Every entry in this file is a machine-learned estimate of what the listed functional would return, not a calculated or measured result. Some random noise has been added.

Estimated HSE06 predicts the complex binding energy (neutral pair from neutral constituents, > 0 is attractive) for Cu_i–Br_Se in ZnSe to be 0.5 eV.
Estimated pair binding energy (neutral pair from neutral constituents, positive means attraction) for Zn-site Si neighboring In-site Ta (SiZn–TaIn) in monoclinic InGaZnO4 (#10, chemically ordered alloy) (estimated HSE06): -1.1 eV.
Within estimated HSE06, the binding energy of the complex (isolated defects minus complex) for neutral defects for S on O's site next to interstitial Mn in wurtzite ZnO (P63mc) comes to 0.7 eV.
For reference, the estimated HSE06 binding energy (neutral pair from neutral constituents, positive if bound) for the sulfur-nickel pair (S_i–Ni_Ge) in tetragonal GeO2 is 2.44 eV.
Property: pair binding energy (neutral pair from neutral constituents, energy cost of separating the pair); system: the Crᵢ–Liᵢ center in rhombohedral LAO (R3̄c); estimated HSE06 value: 1.24 eV.
Using estimated HSE06, we find that the complex binding energy (neutral pair from neutral constituents, positive if bound) for a complex of a P substitutional on S and interstitial N (P_S–N_i) in tungstenite (tungsten disulfide) (P63/mmc, #194) is 1.4 eV.
Estimated HSE06 predicts the E$_b$ for neutral pair from neutral constituents (positive = bound) for interstitial Li next to interstitial Zn in ZrSiO4 (I41/amd) to be about 0.18 eV.
The estimated HSE06 data give the complex binding energy (neutral defects, isolated defects minus complex) for the Zn_Mo-V_Mo associate in molybdenite (MoS2) (P6_3/mmc) as about 0.2 eV.
The short answer is that the estimated HSE06 binding energy of the complex (positive = bound) for neutral pair from neutral constituents for the bromine-fluorine pair (Br_Sb–F_i) in zincblende gallium(III) antimonide is 1.5 eV.
Estimated complex binding energy (positive = bound) for neutral defects for Li on Hf's site next to S on O's site in HfZrO4 (Pc, an ordered alloy) (estimated HSE06): about 2.29 eV.
Checked the estimated HSE06 binding energy of the complex (neutral defects, > 0 is attractive) for F(S)-Ba(Zn) in cubic ZnS and got 2.0 eV.
